# A fitted model's guesses for real and hypothetical materials (not first-principles results)

LaZn on a Cd2SeTe (001) substrate / ML-DFT-r2SCAN / interface energy: -2.0 J/m²
Ga on a CdTe (001) substrate / ML-DFT-r2SCAN / interface energy: 0.5 J/m²
ErPt2 on an InAlP2 (001) substrate / ML-DFT-r2SCAN / interface energy: 0.3 J/m²
ErAs on a Ge (111) substrate / ML-DFT-r2SCAN / interface energy: 0.6 J/m²
ScPd2Ga on an AlGaAs2 (001) substrate / ML-DFT-r2SCAN / interface energy: 0.6 J/m²
Dy on a ZnO (10-10) substrate / ML-DFT-r2SCAN / interface energy: -7.1 J/m²
La2Sb on a 4H-SiC (000-1) substrate / ML-DFT-r2SCAN / interface energy: 1.5 J/m²
CaAl2 on InAlAs2(001) / ML-DFT-r2SCAN / interface energy: -0.2 J/m²